Estimates, from a fitted model

# ML-estimated bandgap [electron-volts]; ML-estimated formation enthalpy [eV/atom]
Ca$_{2.82}$Cu$_{0.18}$P$_2$O$_8$ = 3.78, -3.11
K$_{0.75}$Na$_{0.25}$SnAsS$_4$ = 2.17, -0.64
Zn0.85Cd0.15SiP2 = 2.16, -0.40
Ba$_2$Fe$_{0.05}$Mn$_{0.95}$Ag$_2$Se$_2$O$_2$ = 1.25, -1.67
Gd$_{0.65}$Bi$_{0.35}$ScO$_3$ = 3.69, -3.35
LaLuV$_2$O$_8$ = 3.45, -3.15
Li$_3$Bi$_2$Br$_9$ = 2.72, -1.15
K$_{0.9}$Co$_{0.1}$F = 5.01, -2.79